ML estimates for materials that may not exist.

| compound | symmetry | case | functional | remark | result |
|---|---|---|---|---|---|
| VNi2Zn3 | P6/mmm | - | ML-DFT (r2SCAN) | - | bulk modulus 145 GPa |
| Mg4ZnO5 | C2/c | at 300 K | ML-DFT (r2SCAN) | - | isotopically pure lattice thermal conductivity 16.4 W/(m K) |
| Ga4Si3Ge2Te15Au6 | P-1 | - | ML-DFT (r2SCAN) | - | formation energy -0.16 eV per atom |
| La₄Y₃Si | Pmm2, orthorhombic | - | ML-r2SCAN+rVV10 | - | estimated band gap 0.00 eV |
| HfNb2C2 | Fddd | neutral C vacancy, C-rich | ML-DFT (r2SCAN) | - | formation energy 2.30 eV |
| YGeTe₃ | P3̄1c, trigonal | Va_Te | ML-r2SCAN with HSE06 band edges | further charges may be stable | transition level above valence band (0/-1) 1.24 eV |
| Ba₂MnBi₂ | Cmc2₁, orthorhombic | Va_Mn, at the defect's most favorable μ limit | ML-r2SCAN+rVV10 with HSE06 band edges | further charges may be stable | formation energy with Fermi level in mid gap 0.74 eV |
| MgLu₂Se₂S₂(0 0 1) slab | Pnma, orthorhombic | - | ML-DFT (r2SCAN) | - | ionization energy 6.26 eV |
| TeCo₄Zn₃ | I4/mmm, tetragonal | - | ML-DFT (r2SCAN) | - | plasma frequency 3.09 eV |
| YTa₃Tl₂O₁₂ | I4₁md, tetragonal | - | ML-DFT (r2SCAN) | - | estimated band gap 1.58 eV |
| Y₄C₂SeS | P6̄m2, hexagonal | - | ML-DFT (r2SCAN) | - | shear modulus 76 GPa |
| IrSiTe | P21/c | - | ML-DFT (r2SCAN) | - | electronic permittivity 15.9 |